These calculated values have been blurred a little, so none is exact

cubic BAs in F-43m, As substituting for B and one H atom in an interstitial position side by side / approximate HSE06 / neutral-state association energy 2.14 eV
alpha-Al2O3 in R-3c, F_O-Hf_Al complex / approximate HSE06 / complex binding energy for total charge -2 2.3 eV
bixbyite Sc2O3, Al occupying one Sc site and the Sc monovacancy side by side / approximate HSE06 (remark: the host may rearrange around Al_Sc–v_Sc(+2); the host may rearrange around v_Sc(+2); a lower state of v_Sc(+2) may be missing) / binding energy of the +2 complex 0.92 eV
HfZrO4 in Pc, La on Hf's site next to interstitial H, an ordered alloy / approximate HSE06 / reaction energy gain for La_Hf(-1) + H_i(+1) → La_Hf–H_i(0) 0.45 eV
monoclinic Ga2O3, single Ca atom replacing Ga directly beside substitutional F on the O site / approximate HSE06 / binding energy in the neutral charge state 4.25 eV
diamond cubic Si in Fd-3m, germanium at a silicon site paired with a N_i interstitial / approximate HSE06 / binding energy (attraction positive) for Ge_Si(0) + N_i(+1) → Ge_Si–N_i(+1) 0.18 eV
wurtzite GaN, nearest-neighbour pair of Cd substituting for Ga and a vacancy on the N sublattice / approximate HSE06 / pair binding energy at total charge 0 1.85 eV
low quartz (SiO2), Mg occupying one Si site as a nearest neighbour of the Zr-on-Si substitution / approximate HSE06 (remark: Mg_Si–Zr_Si(0) has rearranged away from the named sites; the host may rearrange around Mg_Si–Zr_Si(0); the host may rearrange around Mg_Si(0)) / neutral complex dissociation energy 2.48 eV
monoclinic ZrO2 in P21/c, Hf substituting for Zr adjacent to Ge on the Zr sublattice / approximate HSE06 / binding energy with the Fermi level at the conduction band's bottom 0.37 eV
4H-SiC, complex of a gallium atom occupying a silicon site and phosphorus replacing a carbon atom / approximate HSE06 / Fermi-level-dependent binding energy at mid-gap 0.6 eV
quartz-type GeO2, substitutional N on the O site with the H interstitial as its nearest neighbour / approximate HSE06 / association energy for N_O(+1) + H_i(+1) → N_O–H_i(+2) -0.85 eV
2H-MoS2 in P63/mmc, nearest-neighbor pair of a Cl atom occupying a S site and a C_S substitution / approximate HSE06 / charge-conserving binding energy for C_S(-1) + Cl_S(0) → C_S–Cl_S(-1) 0.23 eV